compound	symmetry	theory	K_0 [GPa]
AsGa3Te2	P-3m1	ML-r2SCAN+rVV10	43.7